Crystal  Symmetry  Case  Method  Remark  Result
Mg4Mo2O9  C2/c  -  ML-r2SCAN+U  -  effective mass of electrons 5.7 mₑ
orthorhombic RaCa₃MoN₅  Pmn2₁, no. 31  calcium self-interstitial (Caᵢ)  ML-hybrid DFT (HSE06)  further charges may be stable  (+1/0) charge transition level above the VBM 1.95 eV
HfTi4Sb4  Cm  -  ML-DFT (r2SCAN)  -  estimated band gap 0.00 eV
amorphous Hf79Se11Si10 oxide  -  -  ML-r2SCAN with HSE06's shift  a learned potential made the glass; this method failed a lab check  estimated optical band gap Eg from the Tauc plot 4.99 eV